ML-r2SCAN shifted to the HSE06 gap predicts that Li4InRh3O8 in P-1 has a n (E ∥ c, λ = 589 nm) of 2.28.
ML-r²SCAN predicts that AuMnO2 in R-3m has a vibrational energy at 0 K of 60.2 meV atom⁻¹.
ML-r²SCAN predicts that MgCd2As2 in P-3m1 (evaluated at temperature T = 300 K) has a phonon frequency at which cumulative κ_lat reaches 90% of the total of 116 cm-1.
ML-r²SCAN predicts that ZnN4H8Cl2 in C2/m has a r2SCAN band gap without spin-orbit coupling of 4.92 eV.
ML-r2SCAN+rVV10 gives Ga4SnAs2Se in I-42m a vibrational free energy F_vib at T = 600 K of -166 meV atom⁻¹.
ML-r²SCAN gives TaIr4S3 in I4/mmm a bulk modulus of elasticity of 139 GPa.
ML-r²SCAN predicts that Sr2Cu2Zn in Immm has a width of the energy range where the principal components of Re ε differ in sign of 0.000 eV.
ML-r²SCAN predicts that Mg4Zn4Cu4Ir3Pt in Cmcm has a D(E_F) of 0.295 per eV per atom.
ML-r2SCAN+rVV10 shifted to the HSE06 gap predicts that AlTlAs2 in P-4m2 has an ideal solar cell efficiency for a 0.5 μm thick absorber with direct absorption only of 24.4 %.
ML-r²SCAN predicts that Mg3Ti2O7 in Cmcm has an estimated volume deformation potential of the minimum direct band gap of -1.38 eV.
ML-r²SCAN predicts that Sc6ZnTe2 in P-62m has a fraction of daylight transmitted by a 10-nm-thick film of 35.5 %.
ML-r2SCAN+U gives Tl3Ga(CO2)6 in Fm-3 a vibrational free energy F_vib at T = 200 K of 85.6 meV atom⁻¹.